A fitted model's guesses for real and hypothetical materials (not simulated directly):

1. aluminum nitride (#186), nitrogen self-interstitial (N_i): ML-hybrid DFT (HSE06) (remark: further charges may be stable) E(+1/0) - E_VBM 2.26 eV
2. LaAs2 (Cc), Se on As's site: ML-hybrid DFT (HSE06) (remark: further charges may be stable) E(+1/0) - E_VBM 0.90 eV
3. AgMg2AlTe4 (#121), aluminum on the magnesium site (AlMg): ML-r2SCAN+rVV10 with HSE06 band edges (remark: further charges may be stable) E(+1/0) - E_VBM 2.34 eV
4. langasite-type Ca3Al3NbSi2O14, substitutional tungsten on the niobium site (WNb): ML-r2SCAN with HSE06 band edges (remark: further charges may be stable) E(+1/0) - E_VBM 4.12 eV
5. stannite CuZn2GaS4, substitutional zirconium on the copper site (ZrCu): ML-hybrid DFT (HSE06) (remark: further charges may be stable) E(+1/0) - E_VBM 2.24 eV
6. NH4CsF2 (#62), substitutional barium on the cesium site (BaCs): ML-hybrid DFT (HSE06) (remark: further charges may be stable) E(+1/0) - E_VBM 7.68 eV
7. ZnGeAsP (#9), substitutional cobalt on the germanium site (CoGe): ML-DD-RSH-CAM (remark: further charges may be stable) E(+1/0) - E_VBM 0.01 eV
8. KDyNb2O7 (#60), oxygen self-interstitial (O_i): ML-r2SCAN with HSE06 band edges (remark: further charges may be stable; 4f levels left out) E(+1/0) - E_VBM 1.26 eV
9. ordered Ga0.75Al0.25P (#121), substitutional silicon on the gallium site (SiGa): ML-hybrid DFT (HSE06) (remark: further charges may be stable) E(+1/0) - E_VBM 2.24 eV
10. Sr5Sn2As6 (#55), substitutional oxygen on the arsenic site (OAs): ML-hybrid DFT (HSE06) (remark: further charges may be stable) E(+1/0) - E_VBM 0.61 eV
11. Al4Si3O12 (#122), aluminum on the silicon site (AlSi): ML-r2SCAN with HSE06 band edges (remark: further charges may be stable) E(+1/0) - E_VBM 0.42 eV
12. alpha-pentalithium aluminate, substitutional vanadium on the lithium site: ML-DD-RSH-CAM (remark: further charges may be stable) E(+1/0) - E_VBM 7.02 eV
13. indium nitride (#186), substitutional bismuth on the indium site (BiIn): ML-hybrid DFT (HSE06) (remark: further charges may be stable) E(+1/0) - E_VBM 0.47 eV
14. ordered Cd0.75Zn0.25Te (#215), substitutional rhodium on the cadmium site (RhCd): ML-r2SCAN+rVV10 with HSE06 band edges (remark: further charges may be stable) E(+1/0) - E_VBM 0.27 eV
15. cadmium tin phosphide (#122), substitutional lead on the tin site (PbSn): ML-hybrid DFT (HSE06) (remark: further charges may be stable) E(+1/0) - E_VBM 0.01 eV
16. Ga2TeSe2 (#109), missing gallium atom (VGa): ML-r2SCAN+rVV10 with HSE06 band edges (remark: further charges may be stable) E(+1/0) - E_VBM 0.48 eV
17. TiOS (P213), S on O's site: ML-r2SCAN with HSE06 band edges (remark: further charges may be stable) E(+1/0) - E_VBM 0.56 eV
18. ordered Ga0.5Al0.5As (#160), substitutional vanadium on the aluminum site: ML-hybrid DFT (HSE06) (remark: further charges may be stable) E(+1/0) - E_VBM 0.01 eV
19. ordered GaSb0.25As0.75 (#215), antimony self-interstitial (Sb_i): ML-r2SCAN+rVV10 with HSE06 band edges (remark: further charges may be stable) E(+1/0) - E_VBM 0.56 eV
20. tribarium tungstate (#148), oxygen self-interstitial (O_i): ML-hybrid DFT (HSE06) (remark: further charges may be stable) E(+1/0) - E_VBM 1.17 eV
21. LaBiCu2O2Se2 (P4mm), F on O's site: ML-r2SCAN with HSE06 band edges (remark: further charges may be stable) E(+1/0) - E_VBM 1.02 eV
22. KTlS (#62), sulfur on the thallium site (STl): ML-DD-RSH-CAM (remark: further charges may be stable) E(+1/0) - E_VBM 0.76 eV
23. BaMg12Be3Te16 (#31), magnesium self-interstitial (Mg_i): ML-hybrid DFT (HSE06) (remark: further charges may be stable) E(+1/0) - E_VBM 2.43 eV
24. zinc tin arsenide (#122), substitutional antimony on the tin site (SbSn): ML-DD-RSH-CAM (remark: further charges may be stable) E(+1/0) - E_VBM 0.85 eV
25. CdGeAsP (I212121), Ni on Ge's site: ML-r2SCAN with HSE06 band edges (remark: further charges may be stable) E(+1/0) - E_VBM 0.15 eV
26. Ga2HfO5 (#9), oxygen self-interstitial (O_i): ML-r2SCAN with HSE06 band edges (remark: further charges may be stable) E(+1/0) - E_VBM 1.39 eV
27. Rh2O3(II)-type indium oxide, substitutional iodine on the oxygen site (IO): ML-hybrid DFT (HSE06) (remark: further charges may be stable) E(+1/0) - E_VBM 2.55 eV
28. Co3CaO4 (#221), substitutional scandium on the calcium site (ScCa): ML-hybrid DFT (HSE06) (remark: further charges may be stable) E(+1/0) - E_VBM 3.02 eV
29. calcium fluoride (#136), substitutional yttrium on the calcium site (YCa): ML-r2SCAN with HSE06 band edges (remark: further charges may be stable) E(+1/0) - E_VBM 8.23 eV
30. TlGeS (#14), missing sulfur atom (VS): ML-DD-RSH-CAM (remark: further charges may be stable) E(+1/0) - E_VBM 0.35 eV
31. RbScHf2Se6 (#162), substitutional fluorine on the selenium site (FSe): ML-r2SCAN with HSE06 band edges (remark: further charges may be stable) E(+1/0) - E_VBM 1.76 eV
32. MgBe2ZnSe4 (#82), substitutional aluminum on the beryllium site (AlBe): ML-r2SCAN+rVV10 with HSE06 band edges (remark: further charges may be stable) E(+1/0) - E_VBM 3.39 eV